Machine-learning estimates, not calculations

{"formula": "wurtzite GaN", "sg": "P63mc", "case": "Na on Ga's site next to P on N's site", "xc": "surrogate HSE06", "binding energy (positive if they attract) (Na_Ga(-2) + P_N(0) → Na_Ga–P_N(-2)) [eV]": -0.22}